Estimates from a network trained on simulations for possibly hypothetical materials (not simulated directly).

ML-r2SCAN shifted to the HSE06 gap run on Li2TlInS4 in I-4 finished: threshold energy for direct absorption of 10 per micrometer = 3.2 eV
ML-HSE06+SOC run on ZnS1−xTex (x = 0.3125)–AlAs0.3125P0.625Sb0.0625 heterointerface, (001) orientation, at the in-plane lattice constant of Al0.25Ga0.75As finished: predicted energy gap of ZnS0.6875Te0.3125 = 2.0 eV
ML-r2SCAN and r2SCAN+rVV10 run on Cs4TlInSb4 in Pnma finished: index of refraction = 2.9
ML-r2SCAN+rVV10 run on Y6GeAs2Se3 in C2/m finished: smallest intraband plasma frequency = 3.9 eV